Estimates, from a fitted model

# ML-estimated band gap [eV]; ML-estimated highest phonon frequency [wavenumbers]; ML-estimated linear thermal expansivity [10⁻⁶/K]; ML-estimated total thermal conductivity [W m⁻¹ K⁻¹]
NaAg2SbS3: 2.1 344 21 0.359
KTaAs2O8: 4.2 1013 13 3.00
Rb0.06Cs1.94NaNdCl6: 6.6 267 33 0.67
KCdAs: 0.43 185 24 2.52
Sr3Ho2O5Cl2: 5.3 594 13 2.20
Zr0.96Ta0.04S3: 1.9 526 11 4.48
R-3m Bi2Se2.9S0.1: 0.38 194 15 0.96
CsInSnS4: 2.8 385 17 0.94